# A fitted model's guesses for real and hypothetical materials

At the ML-r²SCAN+rVV10 level, Re(0001) on top of WC-terminated W2C(110) (ζ-Fe2N type) shows a film–substrate separation of 1.5 angstrom.

According to ML-r²SCAN, Na2Hf2Zn8Fe6Pd in Amm2 has a stiffness matrix element C13 of 51 GPa.